Crystal, Space group, Case, Functional, Energy of adsorption of OH (GGA-RPBE) [eV]
NiGe, "C2/m, No. 12", (010)-oriented surface, ML-RPBE, -0.01